| Compound | Theory | Remark | Predicted Tauc gap [eV] |
|---|---|---|---|
| amorphous Hf46Si42Zn12 oxide | ML-r²SCAN with HSE06's shift | a learned potential made the glass; this method failed a lab check | 5.78 |
| amorphous Ge65Te35 | ML-r²SCAN with HSE06's shift | a learned potential made the glass; this method failed a lab check | 0.34 |
| amorphous Y-Si-Al-O (cation ratio Y:Si:Al = 38:34:28) | ML-r²SCAN with HSE06's shift | a learned potential made the glass; this method failed a lab check | 6.19 |
| amorphous Al55W28P17 oxide | ML-r²SCAN with HSE06's shift | a learned potential made the glass; this method failed a lab check | 4.46 |
| amorphous Si21.7Al16.4O49.5N12.4 | ML-r²SCAN with HSE06's shift | a learned potential made the glass; this method failed a lab check | 5.71 |
| amorphous Si-Nb-Zr-O (cation ratio Si:Nb:Zr = 65:23:12) | ML-r²SCAN with HSE06's shift | a learned potential made the glass; this method failed a lab check | 4.82 |
| amorphous Al-Hf-Ti-O (cation ratio Al:Hf:Ti = 51:41:8) | ML-r²SCAN with HSE06's shift | a learned potential made the glass; this method failed a lab check | 4.35 |
| amorphous Hf72Al15Zr13 oxynitride with 77% N | ML-r²SCAN with HSE06's shift | a learned potential made the glass; this method failed a lab check | 2.92 |
| amorphous indium-germanium-tellurium-sulfur (8 at.% In, 59 at.% Ge, 12 at.% Te and 21 at.% S) | ML-r²SCAN with HSE06's shift | a learned potential made the glass; this method failed a lab check | 0.40 |
| amorphous Si78Ba22 oxynitride with 17% N | ML-r²SCAN with HSE06's shift | a learned potential made the glass; this method failed a lab check | 5.49 |
| amorphous Si94B6 oxynitride with 50% N | ML-r²SCAN with HSE06's shift | a learned potential made the glass; this method failed a lab check | 5.06 |
| amorphous Sr60Hf40 oxynitride with 11% N | ML-r²SCAN with HSE06's shift | a learned potential made the glass; this method failed a lab check | 3.96 |
| amorphous Si18Se66S16 | ML-r²SCAN with HSE06's shift | a learned potential made the glass; this method failed a lab check | 1.79 |
| amorphous Co75Al25 oxide | ML-r²SCAN with HSE06's shift | a learned potential made the glass; this method failed a lab check | 3.81 |
| amorphous B-Ta-O (cation ratio B:Ta = 72:28) | ML-r²SCAN with HSE06's shift | a learned potential made the glass; this method failed a lab check | 5.19 |
| amorphous As32Sb22S14Se32 | ML-r²SCAN with HSE06's shift | a learned potential made the glass; this method failed a lab check | 1.24 |
| amorphous Ta70Ir30 oxide | ML-r²SCAN with HSE06's shift | a learned potential made the glass; this method failed a lab check | 4.14 |
| amorphous indium-antimony-tellurium (17 at.% In, 39 at.% Sb and 44 at.% Te) | ML-r²SCAN with HSE06's shift | a learned potential made the glass; this method failed a lab check | 0.49 |
| amorphous Si27P7.2O54N11.9 | ML-r²SCAN with HSE06's shift | a learned potential made the glass; this method failed a lab check | 6.05 |
| amorphous Ta86Ti8S6 oxide | ML-r²SCAN with HSE06's shift | a learned potential made the glass; this method failed a lab check | 4.53 |
| amorphous Hf67Y21Si7Ta5 oxide | ML-r²SCAN with HSE06's shift | a learned potential made the glass; this method failed a lab check | 5.34 |
| amorphous Hf60Zr40 oxynitride with 43% N | ML-r²SCAN with HSE06's shift | a learned potential made the glass; this method failed a lab check | 3.21 |
| amorphous Ta40Mo36Si24 oxide | ML-r²SCAN with HSE06's shift | a learned potential made the glass; this method failed a lab check | 4.20 |
| amorphous Sr65Al35 oxynitride with 13% N | ML-r²SCAN with HSE06's shift | a learned potential made the glass; this method failed a lab check | 3.50 |